Estimated by a model fitted to DFT

We ran ML-predicted hybrid DFT (HSE06) on the W<sub>Ga</sub>-W<sub>Ga</sub> associate in wurtzite GaN and found that its binding energy (positive if they attract) (W_Ga(0) + W_Ga(+1) → W_Ga–W_Ga(+1)) is 0.71 eV.

When the S<sub>C</sub>-S<sub>Si</sub> associate in 4H-SiC is calculated with ML-predicted hybrid DFT (HSE06) (remark: shallow levels aren't counted), the transition level above valence band (+1/0) is 2.63 eV.

We ran ML-estimated hybrid DFT (HSE06) on the V<sub>O</sub>-Cu<sub>i</sub> associate in m-HfO<sub>2</sub> and found that its binding energy (positive if they attract) (v_O(+2) + Cu_i(+1) → v_O–Cu_i(+3)) is 0.26 eV.

We ran estimated hybrid DFT (HSE06) on Fe on Ga's site next to I on O's site in β-Ga2O3 (space group C2/m) (remark: shallow levels aren't counted) and found that its transition level above valence band (+2/+1) is 0.78 eV.

We ran ML-hybrid DFT (HSE06) on F on O's site next to P on Zr's site in HfZrO4 (space group Pc) (an ordered alloy) (remark: shallow levels aren't counted) and found that its transition level above valence band (+2/0) is 4.19 eV.

When the Al<sub>Hf</sub>-V<sub>Hf</sub> associate in zircon-type HfSiO<sub>4</sub> is calculated with ML-hybrid DFT (HSE06) (remark: shallow levels aren't counted), the transition level above valence band (0/-1) is 1.3 eV.

When Sn on La's site next to W on La's site in rhombohedral LaAlO3 (space group R-3c) is calculated with ML-hybrid DFT (HSE06), the binding energy (positive if they attract) (Sn_La(+1) + W_La(+1) → Sn_La–W_La(+2)) is 0.21 eV.

We ran ML-estimated hybrid DFT (HSE06) on Nb on Si's site next to Zn on Si's site in alpha-quartz SiO2 (space group P3221) and found that its binding energy (positive if they attract) (Nb_Si(+1) + Zn_Si(-1) → Nb_Si–Zn_Si(0)) is 1.6 eV.

When the Cl<sub>i</sub>-Li<sub>i</sub> associate in hexagonal La<sub>2</sub>O<sub>3</sub> is calculated with estimated hybrid DFT (HSE06) (remark: shallow levels aren't counted), the transition level above valence band (+1/0) is 2.48 eV.

When F on O's site next to interstitial Fe in MgO (space group Fm-3m) is calculated with surrogate hybrid DFT (HSE06), the binding energy (positive if they attract) (F_O(+1) + Fe_i(0) → F_O–Fe_i(+1)) is 0.36 eV.

We ran estimated hybrid DFT (HSE06) on the Cl<sub>O</sub>-O<sub>i</sub> associate in α-Al<sub>2</sub>O<sub>3</sub> and found that its binding energy (positive if they attract) (Cl_O(+1) + O_i(-2) → Cl_O–O_i(-1)) is 1.58 eV.

When the Be<sub>i</sub>-Na<sub>i</sub> associate in C (space group No. 227) is calculated with ML-estimated hybrid DFT (HSE06), the binding energy (positive if they attract) (Be_i(+1) + Na_i(+1) → Be_i–Na_i(+2)) is -0.79 eV.

When the V<sub>S</sub>-Cl<sub>i</sub> associate in 2H-MoS<sub>2</sub> is calculated with ML-predicted hybrid DFT (HSE06) (remark: shallow levels aren't counted), the transition level above valence band (+1/0) is 0.15 eV.

When the Li<sub>i</sub>-N<sub>i</sub> associate in rutile GeO<sub>2</sub> (space group No. 136) is calculated with ML-predicted hybrid DFT (HSE06) (remark: shallow levels aren't counted), the transition level below conduction band (+1/0) is 1.84 eV.

We ran ML-predicted hybrid DFT (HSE06) on Al on Ga's site next to La on Ga's site in InGaZnO4 (space group P2/m) (an ordered alloy) and found that its binding energy (positive if they attract) (between neutral defects) is 0.08 eV.

We ran ML-predicted hybrid DFT (HSE06) on Bi on Si's site next to interstitial Na in diamond cubic Si (space group Fd-3m) (remark: shallow levels aren't counted) and found that its transition level above valence band (+1/0) is 0.95 eV.

When the Te<sub>Ge</sub>-V<sub>Ge</sub> associate in α-Ge is calculated with ML-estimated hybrid DFT (HSE06), the binding energy (positive if they attract) (Te_Ge(+2) + v_Ge(-1) → Te_Ge–v_Ge(+1)) is 1.75 eV.

We ran surrogate hybrid DFT (HSE06) on the Cr<sub>i</sub>-Cr<sub>i</sub> associate in bixbyite In<sub>2</sub>O<sub>3</sub> (space group No. 206) (remark: shallow levels aren't counted) and found that its transition level above valence band (+4/+3) is 1.36 eV.

When the B<sub>Zr</sub>-Cl<sub>O</sub> associate in monoclinic ZrO<sub>2</sub> is calculated with estimated hybrid DFT (HSE06), the binding energy (positive if they attract) (Fermi level at mid-gap) is 2.13 eV.

We ran ML-hybrid DFT (HSE06) on the In<sub>B</sub>-V<sub>B</sub> associate in cubic BAs (space group No. 216) and found that its binding energy (positive if they attract) (In_B(0) + v_B(-3) → In_B–v_B(-3)) is 0.63 eV.

We ran ML-estimated hybrid DFT (HSE06) on the C<sub>O</sub>-F<sub>O</sub> associate in rutile SnO<sub>2</sub> (remark: shallow levels aren't counted) and found that its transition level above valence band (+3/0) is 2.16 eV.

When the Be<sub>Al</sub>-Be<sub>i</sub> associate in w-AlN is calculated with ML-hybrid DFT (HSE06), the binding energy (positive if they attract) (Fermi level at the valence band's top) is 1.27 eV.